Surrogate-model predictions

zinc-blende GaAs (F-43m), C on As's site next to interstitial Fe by ML-estimated HSE06 => binding energy (Fermi level at the conduction band's bottom) 0.15 eV
β-Ga2O3, Hf substituting for Ga with Lu substituting for Ga as its nearest neighbour by ML-predicted HSE06 => binding energy (positive if they attract) (between neutral defects) 0.07 eV
diamond-cubic Ge (Fd-3m), N_Ge-Li_i complex by ML-estimated HSE06 => pair binding energy at total charge 0 0.98 eV
θ-Al2O3, substitutional yttrium on the aluminum sublattice beside yttrium in place of one aluminum atom by ML-HSE06 => E_B (neutral) 0 eV
elemental silicon-I, complex of a vanadium interstitial defect and a vanadium interstitial defect by ML-predicted HSE06 => binding energy Eb (energy cost of separating the pair) for vanadiumᵢ[0] + vanadiumᵢ[+] ⇌ (vanadiumᵢ–vanadiumᵢ)[+] 1.26 eV
2H-WSe2 (P63/mmc), Ca in place of one W atom beside a Ca atom occupying a W site by estimated HSE06 => energy released by the reaction Ca_W(-1) + Ca_W(0) → Ca_W–Ca_W(-1) 1.64 eV
HfO2 (Pca21), single Na interstitial directly beside Sr at a site normally held by Hf by estimated HSE06 => charge-conserving binding energy for Sr_Hf(-2) + Na_i(+1) → Sr_Hf–Na_i(-1) 0.54 eV
anatase (TiO2), Li_Ti-Y_Ti complex by ML-estimated HSE06 => binding energy evaluated at mid-gap -0.22 eV
wurtzite AlN, Cl_i-Li_i complex by ML-HSE06 => binding energy (positive if they attract) (between neutral defects) 3.37 eV
wurtzite ZnO, Se-on-O substitution as a nearest neighbour of Sn occupying one Zn site by ML-estimated HSE06 => binding energy of the +1 complex -0.03 eV
tetragonal SrTiO3 (I4/mcm), Be on Ti's site next to interstitial vanadium (V, which isn't a vacancy) by estimated HSE06 => complex binding energy (neutral pair from neutral constituents, energy released on pairing) 5.01 eV
β-Si3N4, complex of As in place of one N atom and C in place of one Si atom by estimated HSE06 => charge-neutral pair binding energy 2.06 eV
zinc-blende SiGe, nearest-neighbor pair of an O_i interstitial and substitutional cadmium on the germanium sublattice, an ordered alloy by ML-predicted HSE06 => reaction energy gain for Cd_Ge(-2) + O_i(0) → Cd_Ge–O_i(-2) 0.04 eV
HfZrO4 (Pc), complex of barium replacing a zirconium atom and tantalum at a hafnium site, an ordered alloy by surrogate HSE06 => charge-conserving binding energy for Ba_Zr(-2) + Ta_Hf(0) → Ba_Zr–Ta_Hf(-2) 0.26 eV
4H-SiC (P63mc), Bi on C's site next to vanadium (V, which isn't a vacancy) on Si's site by ML-HSE06 => binding energy of the complex for (Bi_{C}-vanadium_{Si})[-1] from Bi_{C}[0] + vanadium_{Si}[-1] (positive = bound) 1.27 eV
wurtzite GaN (P63mc), Hf_Ga-Sn_Ga complex by ML-estimated HSE06 => binding energy of the complex formed via Hf_Ga(+1) + Sn_Ga(+1) → Hf_Ga–Sn_Ga(+2) -0.45 eV
diamond, nearest-neighbor pair of interstitial O and an extra, interstitial Cu atom by ML-estimated HSE06 => binding energy (positive if they attract) (Cu_i(-1) + O_i(0) → Cu_i–O_i(-1)) 3.42 eV
monoclinic ZrO2 (P21/c), Li_Zr-Mg_Zr pair by ML-estimated HSE06 => binding energy associated with Li_Zr(-1) + Mg_Zr(0) → Li_Zr–Mg_Zr(-1) 1.16 eV
B1 MgO, Be_i-Li_i pair by ML-estimated HSE06 => complex binding energy for total charge +1 0.39 eV
zinc-blende GaP, substitutional Ca on the Ga site next to the Re-on-Ga substitution by ML-predicted HSE06 => binding energy for E_F pinned at the valence band's top 0.78 eV
bixbyite Sc2O3, In at a site normally held by Sc immediately neighbouring the P_O substitutional defect by surrogate HSE06 => binding energy of the pair in charge state -1 0.6 eV
rhombohedral LaAlO3, Mg_Al-Cl_i pair by ML-estimated HSE06 => neutral binding energy 2.42 eV
bulk 2H-WS2, nearest-neighbor pair of substitutional antimony on the tungsten sublattice and arsenic at a sulfur site by ML-HSE06 => binding energy for As_S(-1) + Sb_W(-1) → As_S–Sb_W(-2) -0.68 eV
InGaZnO4 (P2/m), lanthanum replacing an indium atom paired with a F_i interstitial, an ordered alloy by ML-predicted HSE06 => reaction energy gain for La_In(0) + F_i(+1) → La_In–F_i(+1) 0.66 eV
zinc-blende InP, Ca in place of one In atom next to substitutional P on the In sublattice by estimated HSE06 => equilibrium binding energy at mid-gap 0.77 eV
α-quartz SiO2, first-neighbour pair formed by the Sb-on-Si substitution and a single N interstitial by ML-predicted HSE06 => binding energy with pair and constituents neutral 3.4 eV
zircon-type HfSiO4, substitutional lanthanum on the hafnium sublattice paired with a nickel atom occupying a hafnium site by ML-estimated HSE06 => binding energy (attraction positive) for La_Hf(-1) + Ni_Hf(-1) → La_Hf–Ni_Hf(-2) 0.06 eV
hexagonal La2O3, Zr_La-H_i complex by ML-predicted HSE06 => complex binding energy with E_F at the conduction band's bottom 0.03 eV
rutile SnO2, Si occupying one Sn site immediately neighbouring Ca occupying one Sn site by ML-HSE06 => binding energy of the +2 complex 0.96 eV